Estimated by a model fitted to DFT

With surrogate HSE06, we obtain for the F_O-Be_i complex in monoclinic Ga2O3 a binding energy (attraction positive) for F_O(+1) + Be_i(0) → F_O–Be_i(+1) of 0.26 eV. With ML-estimated HSE06, we obtain for a nearest-neighbor pair of B replacing a Hf atom and Ag at a Hf site in o-HfO2 in Pca21 a reaction energy gain for Ag_Hf(-3) + B_Hf(-3) → Ag_Hf–B_Hf(-6) of -0.64 eV. With ML-HSE06, we obtain for one F atom in place of a host O atom with C on the O sublattice as its nearest neighbour in rutile TiO2 a neutral binding energy of 0.66 eV. Calculations on Li occupying one Mg site and the Cu-on-Mg substitution on neighbouring sites in rock-salt MgO with ML-predicted HSE06 yield a neutral-state association energy of 1.37 eV. Calculations on a rhenium atom occupying an aluminum site paired with a H_i interstitial in wurtzite AlN with ML-estimated HSE06 yield an association energy for Re_Al(0) + H_i(-1) → Re_Al–H_i(-1) of 0.8 eV. Calculations on C at a site normally held by Si adjacent to Ca occupying one Si site in β-Si3N4 with ML-estimated HSE06 yield a Fermi-level-dependent binding energy at the conduction band's bottom of -1.33 eV. With ML-HSE06, we obtain for the Be_i-H_i pair in diamond a binding energy of the pair in charge state -1 of 1.26 eV. Calculations on a nearest-neighbor pair of a C interstitial and Mo substituting for Ge in quartz-type GeO2 with ML-predicted HSE06 yield a charge-conserving binding energy for Mo_Ge(0) + C_i(-1) → Mo_Ge–C_i(-1) of 1.84 eV. With ML-estimated HSE06, we obtain for an extra, interstitial Li atom beside interstitial Fe in diamond cubic Si a neutral-state association energy of 0.17 eV. With ML-predicted HSE06, we obtain for B on N's site next to Ti on B's site in h-BN in P63/mmc a neutral complex dissociation energy of 1.75 eV. Calculations on the Au_Si-V_Si complex in 4H-SiC with surrogate HSE06 yield a defect-pair binding energy for Au_Si(-2) + v_Si(-1) → Au_Si–v_Si(-3) of -0.07 eV. With ML-predicted HSE06, we obtain for In replacing a Zr atom paired with Ta at a Zr site in monoclinic ZrO2 a binding energy for E_F pinned at the conduction band's bottom of 0.06 eV.